Machine-learning estimates, not calculations

We ran surrogate r2SCAN+rVV10 on NbIr(110) on Zr3Te(110) and found that its work of separation per unit area is 4.68 J/m². When Bi2Ru2O7(100) on cubic ZnS(110) is calculated with surrogate r2SCAN+rVV10 (remark: this method failed a lab check: work of separation), the work of separation per unit area is 0.85 J/m².